Surrogate-model predictions for possibly hypothetical materials (not simulated directly)

1. C2/c Y2SiO5(20-1) on R3m MoS2(0001): ML-r2SCAN+rVV10 with HSE06 band edges barrier height for holes going from Y<sub>2</sub>SiO<sub>5</sub> to MoS<sub>2</sub> -1.64 eV
2. tetragonal AlGaAs<sub>2</sub>(100) [zincblende (110)] grown on orthorhombic calcium stannate (001), lattice match 2: ML-r2SCAN+rVV10 (remark: this method failed a lab check) W<sub>sep</sub> 2.03 J m⁻²